formula, space group, case, method, remark, result
PrSm₃F₁₂, Pmmn, "(010)-oriented surface, from the bulk band edges", ML-DFT-HSE06, 4f levels left out, valence band maximum below the vacuum level 10.38 eV
Ba₂MgO₃, C2/c, -, ML-r²SCAN0, without LO-TO splitting, highest-frequency Γ mode without LO–TO splitting 686 cm⁻¹